Estimates, from a fitted model

Each compound, then its ML-estimated band gap [eV]
NaSb₅Se₈, 1.06
GaAg₃Hg₂Se₅, 1.20
Na₅Sn₂C₂N₇, 2.84
Sr4SN2, 1.50
Cs₂AgBi₀.₄Sb₀.₆Br₆, 2.14
NdCu0.8Cd0.2O2, 2.59
Co₀.₂₈Mn₂.₇₂S₆Te, 1.32
In₀.₉₂Ga₀.₀₈P [P6₃mc], 1.47
Zr₂GaBi₀.₈Sb₀.₂Pt₂, 0.82
Zn₀.₆₃Cu₀.₃₇O [Fm3̄m], 2.04
SrHgSiTe₄, 1.37
ZnSiSbP, 1.56
VLi2I3O11, 2.56
NaCr0.3Sc0.7S2, 2.01
WSe₀.₃₄Te₁.₆₆, 0.51
CsCa₁₀P₇O₂₈, 7.51
NaEuPO3, 2.23
Ag₂GeMn₀.₉S₄Zn₀.₁, 2.29
Ba₃S₄, 2.55
In₀.₄₁Ga₁.₅₉HgSe₄, 1.87
C₃S₂N₆ [R3̄c], 3.55
Cu₃Tl₂Te₃Se₃O₁₈, 2.64
Yb(InSe₂)₃, 1.17
NaCdSe3, 1.93
SrLa₂Si₅O₁₄, 7.17
Ho₀.₉₈Tb₀.₀₂Ni₀.₉₂Sb, 0.14
KCuSeF, 1.41
TeSbCo, 0.26
Sn₀.₇ZnSi₀.₃Cu₂S₄, 1.77
Zn₀.₁Cd₀.₉Se, 1.78
Mn₀.₉Zn₀.₁SO₄, 5.79
In₀.₉Ga₀.₁As₀.₇₆Sb₀.₂₄, 0.31